Task: estimate the ML-r2SCAN result for dilute-limit Cu incorporation in Mn in No. 194.
Answer: enthalpy of solution from the pure element -0.01 eV

Q: What does ML-r²SCAN, quasi-harmonic to first order give for CdMgSi2As4 in No. 82?
A: The average linear CTE at 300 K (r2SCAN) is 5.4 ppm/K.

Q: What does ML-r²SCAN+U give for Ra2VB2O6 in No. 12 (remark: without LO-TO splitting)?
A: The highest Γ-point phonon frequency is 1225 cm^-1.

Q: What does ML-r2SCAN give for La12OCl34 in No. 6?
A: The ion-clamped dielectric constant (r²SCAN) is 3.57.

Q: What does ML-HSE06+SOC give for Al0.625Ga0.375As0.875P0.125/AlGaP (Al fraction 0.8125) on a (001) GaAs substrate (remark: this method failed a lab check)?
A: The electron barrier from Al0.625Ga0.375As0.875P0.125 into Al0.8125Ga0.1875P is -0.48 eV.

Q: What does ML-r2SCAN give for MoHf2C3 in No. 164?
A: The ΔH_f is -0.70 eV/atom.

Q: What does ML-r²SCAN+rVV10 give for the (100) Mn2Ca4Cs6C3O15 surface in No. 4 (from the bulk band edges)?
A: The E_vac − E_VBM is 2.66 eV.

Q: What does ML-r²SCAN+rVV10 give for BaGeN in No. 12?
A: The bulk elastic modulus is 43.6 GPa.

Q: What does ML-r2SCAN give for Zn3Cr4V2C3 in No. 15?
A: The free-carrier plasma frequency is 1.43 eV.

Q: What does an ML model of a learned potential give for amorphous Si45Mg31Sc24 oxide?
A: The density is 2.86 g/cm³.

Q: What does ML-r²SCAN with hybrid band edges give for amorphous Pr0.5Ti0.5O1.07N0.46 on GaN (remark: a learned potential made the glass; this method failed a lab check; 4f levels left out)?
A: The electron barrier from GaN into Pr0.5Ti0.5O1.07N0.46 is 0.83 eV.

Task: estimate the ML-r²SCAN+rVV10 with HSE06 band edges result for Fm-3m K2PtCl6(100) on P42/mnm SnO2(100), fit 2.
Answer: hole barrier from K2PtCl6 into SnO2 1.87 eV

Q: What does ML-r²SCAN+rVV10 give for a dilute W solute in In in R-3m?
A: The enthalpy of solution from the pure element is 3.28 eV.

Task: estimate the ML-HSE06 result for an O vacancy in WBa16Te7O40 in No. 2 (remark: further charges may be stable).
Answer: E(-/0) - E_VBM 3.45 eV

Task: estimate the ML-r²SCAN+U result for V4PaGe2H4O14 in No. 44.
Answer: elastic shear modulus 66 GPa

Task: estimate the ML-DD-RSH-CAM result for Mg incorporated on the Y sublattice in Sc3YO6 in No. 11 (remark: further charges may be stable).
Answer: E(-/0) - E_VBM 1.54 eV

Q: What does ML-r2SCAN give for a neutral O vacancy in Hf3SnO8 in Aem2 (O-rich)?
A: The defect formation enthalpy ΔH_f is 4.33 eV.

Q: What does an ML model of a learned potential give for amorphous Al0.66Ti0.34O1.174N0.331?
A: The density is 3.53 g/cm³.

Task: estimate the ML-r2SCAN result for VAg5S4Cl2 in No. 38.
Answer: electron band mass 1.07 m0

Task: estimate the ML-HSE06 result for LiN4H12Si in No. 29.
Answer: estimated band-gap energy 5.41 eV

Q: What does ML-r2SCAN give for the (100) CdAgCa surface in No. 62?
A: The surface energy per unit area is 0.83 J/m².

Q: What does ML-HSE06+SOC give for InAlP (In fraction 0.75)/InAsP (P fraction 0.9375) on a (001) Si0.5Ge0.5 substrate (remark: this method failed a lab check)?
A: The hole barrier from In0.75Al0.25P into InAs0.0625P0.9375 is -0.26 eV.

Task: estimate the ML-r2SCAN result for SbCoO4 in No. 88 (calculated at 300 K).
Answer: isotope-pure lattice thermal conductivity (LTC) 9.6 W m⁻¹ K⁻¹

Q: What does ML-r²SCAN+rVV10 with HSE06 band edges give for monolayer SnS2 on Co(0001) (remark: this method failed a lab check)?
A: The Schottky barrier to the conduction band is 0.40 eV.

Q: What does ML-r2SCAN give for HfNaTlTe2S in No. 64?
A: The estimated band-gap energy is 0.71 eV.

Q: What does ML-r²SCAN+rVV10 with HSE06 band edges give for Li (110) on top of LiGaO2 (100)?
A: The Schottky barrier to the conduction band is 0.62 eV.

Q: What does ML-r2SCAN give for Ag6Ge3Te2SeS6 in No. 36?
A: The estimated band-gap energy is 0.78 eV.

Task: estimate the ML-RPBE result for the (100) UGd3O4Cl4 surface in No. 25.
Answer: adsorption energy of atomic hydrogen at the GGA-RPBE level -0.16 eV

Task: estimate the ML-r2SCAN result for the (21-34) surface of Hf6NS in R-3.
Answer: surface energy per unit area 1.96 J/m²

Q: What does ML-r2SCAN give for Ti3ZnGe3Os6C in No. 194?
A: The free-carrier plasma frequency is 2.30 eV.

Q: What does ML-HSE06+SOC give for ZnSTe (Te fraction 0.5)/Al0.9375Ga0.0625As0.75Sb0.25 on a (110) GaAs substrate (remark: this method failed a lab check)?
A: The electron barrier from ZnS0.5Te0.5 into Al0.9375Ga0.0625As0.75Sb0.25 is -0.33 eV.

Q: What does ML-RPBE give for the (130) Sn4CuZnTa8 surface in No. 63?
A: The adsorption energy of atomic hydrogen at the GGA-RPBE level is -1.02 eV.